Estimates for ideal, clean interfaces

According to estimated r²SCAN+rVV10, cubic K2PdCl6(111) with a cubic YB6(111) overlayer (remark: this method failed a lab check: work of separation) has a work of separation W_sep of 0.9 J m⁻².

According to estimated r²SCAN+rVV10, P6/mmm LaZn5(11-21) on I4/mmm Pt2Si(112) has a work of separation W_sep of 2.83 J m⁻².

According to estimated r²SCAN+rVV10, monoclinic GdNbO4(010) with a chalcopyrite CaGeN2(110) overlayer has a work of separation W_sep of 1.29 J m⁻².

According to estimated r²SCAN+rVV10, Nb(110)/BaF2(111) (fluorite type) (remark: this method failed a lab check: a work of adhesion's change between two substrates) has a work of separation W_sep of 0.71 J m⁻².

At the estimated r²SCAN+rVV10 level, cubic PrN(100) with a bct In(101) overlayer (remark: this method failed a lab check: work of separation) shows a work of separation W_sep of 0.86 J m⁻².

According to estimated r²SCAN+rVV10, Mg(0001) on CeO2(110) (fluorite structure) (remark: this method failed a lab check: a work of adhesion's change between two substrates) has a work of separation W_sep of 1.85 J m⁻².

According to estimated r²SCAN+rVV10, Pm-3m HoTl(100) on Fm-3m LuS(100) has a work of separation W_sep of 2.04 J m⁻².

According to estimated r²SCAN+rVV10, tetragonal PdHg(110) with a trigonal Ag2F(10-10) overlayer has a work of separation W_sep of 1.41 J m⁻².